Estimates, from a fitted model

Columns: ML-estimated band gap [electron volts]; ML-estimated thermal conductivity κ [W m⁻¹ K⁻¹]; ML-estimated volume per atom [Å³]
AuSe$_3$O$_9$F$_3$ 2.77 1.70 15.0
hexagonal ZnCoMo$_3$O$_8$ (P6$_3$mc) 1.45 4.23 10.8
K$_{1.8}$Cs$_{0.2}$NaYBr$_6$ 5.09 0.64 34
Be$_3$As$_2$ (beryllium arsenide) 1.33 16.2 14.3
Na$_2$Hg(SnS$_3$)$_2$ 2.57 0.94 26
Y$_4$Ge$_3$Se$_{0.06}$S$_{5.94}$O$_6$ 3.26 2.33 18.2
La$_2$Nd$_3$P$_3$O$_{15}$ 6.93 2.48 13.1
Ba$_{0.35}$Hg$_{0.65}$Se 1.59 0.409 30
Pr$_2$SO$_6$ 5.95 2.78 13.3
KAg$_{2.76}$Tl$_{0.24}$Se$_2$ 1.08 0.257 25
As$_{0.48}$MoN$_{1.52}$ 1.05 24.6 11.3
In$_{0.02}$Ga$_{0.99}$As$_{0.98}$P$_{0.01}$ 1.39 15.4 23
K$_3$RbMnCl$_6$ 5.12 1.01 29
C$_{18}$H$_{10}$O$_2$ 1.99 3.89 9.9
Cs$_{0.6}$H$_{2.4}$O 6.29 1.13 14.1
SrZnSeO 3.07 2.43 21